formula	theory	remark	result
Ga0.25In0.75As/Hg0.375Cd0.1875Mg0.4375Se heterojunction (substrate: AlP(001))	ML-HSE06 with spin–orbit coupling	this method failed a lab check	valence band step from Hg0.375Cd0.1875Mg0.4375Se to In0.75Ga0.25As 0.94 eV
InP0.8125As0.1875/Ga0.5625In0.4375Sb heterojunction (substrate: GaSb(110))	ML-HSE06 with spin–orbit coupling	this method failed a lab check	valence band step from In0.4375Ga0.5625Sb to InAs0.1875P0.8125 -0.98 eV
Ga0.375In0.625As/InSb0.5As0.5 heterojunction (substrate: InP(001))	ML-HSE06 with spin–orbit coupling	this method failed a lab check	valence band step from InAs0.5Sb0.5 to In0.625Ga0.375As -0.69 eV
InAs/Al0.75Ga0.25As0.875P0.125 heterojunction (substrate: CdS(001))	ML-HSE06 with spin–orbit coupling	this method failed a lab check	valence band step from Al0.75Ga0.25As0.875P0.125 to InAs 0.44 eV
In0.3125Ga0.6875As0.25P0.75/Al0.0625Ga0.9375As0.4375P0.5625 on GaAs(001)	ML-HSE06 with spin–orbit coupling	this method failed a lab check	valence band step from Al0.0625Ga0.9375As0.4375P0.5625 to In0.3125Ga0.6875As0.25P0.75 -0.11 eV
GaP/In0.125Ga0.875As on GaAs(001)	ML-HSE06 with spin–orbit coupling	this method failed a lab check	valence band step from In0.125Ga0.875As to GaP -0.34 eV
In0.625Ga0.375As0.5Sb0.5/Ga0.375Al0.625Sb heterojunction (substrate: In0.125Al0.875Sb(001))	ML-HSE06 with spin–orbit coupling	this method failed a lab check	valence band step from Al0.625Ga0.375Sb to In0.625Ga0.375As0.5Sb0.5 0.05 eV
In0.1875Al0.6875Ga0.125N/In0.1875Al0.8125N on GaN(0001)	ML-HSE06 with spin–orbit coupling	this method failed a lab check	valence band step from In0.1875Al0.8125N to In0.1875Al0.6875Ga0.125N 0.02 eV
Al0.8125Ga0.1875As0.25Sb0.75/Cd0.4375Mg0.5625S0.4375Se0.5625 heterojunction (substrate: GaAs(001))	ML-HSE06 with spin–orbit coupling	this method failed a lab check	valence band step from Cd0.4375Mg0.5625S0.4375Se0.5625 to Al0.8125Ga0.1875As0.25Sb0.75 2.12 eV
InAs0.0625P0.9375/In0.5625Al0.4375As0.875Sb0.125 on InAs(110)	ML-HSE06 with spin–orbit coupling	this method failed a lab check	valence band step from In0.5625Al0.4375As0.875Sb0.125 to InAs0.0625P0.9375 -0.26 eV
In0.25Ga0.75As0.1875Sb0.8125/InAs heterojunction (substrate: InP(001))	ML-HSE06 with spin–orbit coupling	this method failed a lab check	valence band step from InAs to In0.25Ga0.75As0.1875Sb0.8125 0.66 eV
Mg0.3125Zn0.6875Se/GaAs heterojunction (substrate: Si(001))	ML-HSE06 with spin–orbit coupling	this method failed a lab check	valence band step from GaAs to Zn0.6875Mg0.3125Se -1.17 eV